A machine-learned model estimated all of the following values to approximate the stated functional; they are not calculations or measurements. Some random noise has been added.

For the first-neighbour pair formed by F at an interstitial site and an interstitial Fe atom in fluorite CeO2, we find the ML-estimated HSE06 pair dissociation energy (energy needed to split the neutral pair into isolated neutral defects) to be about 2.79 eV.
Within ML-estimated r2SCAN, the segregation energy (energy change on moving the dopant from inside the semiconductor to its most stable interface site) for the HfZn2/Si(001) interface with N occupying one Si site (remark: an idealized interface) comes to -2.80 eV.
ML-estimated HSE06 predicts the neutral-state binding energy for the nearest-neighbour pair of C at a site normally held by Ge and Si substituting for O in quartz-type GeO2 to be 2.2 eV.
In the ML-estimated HSE06 description of the nearest-neighbour pair of Be substituting for Ge and Sn substituting for Si in SiGe, ordered as zinc blende (the real alloy is random), the neutral binding energy (referenced to the two isolated neutral defects, positive if pairing is favoured) is 0.3 eV.
The ML-estimated r2SCAN+rVV10 value of the work of separation (relaxed, with the impurity staying on whichever surface gives the lower energy) for the Au(001)/rutile-type IrO2(110) interface with 8.8 atoms of O per square nanometre (remark: this method has passed no lab check, and failed one on pairs that react) is 2.03 J/m².
ML-estimated r2SCAN puts the relaxed film-substrate work of separation for the La(111)/TaB(111) (CrB structure) boundary decorated with 9.8 atoms of F per square nanometre (remark: not checked against measurements) at 1.9 J/m².
Turning to a single F atom replacing O and H at a site normally held by O side by side in α-Al2O3, the ML-estimated HSE06 binding energy (drop in energy from two distant neutral defects to one neutral pair) amounts to about 2.98 eV.
Result for the first-neighbour pair formed by the Fe_Si substitutional defect and the Ta-on-Si substitution in Si, ML-estimated HSE06 level, binding energy (cost of moving the two defects far apart, all species neutral): 1.92 eV.
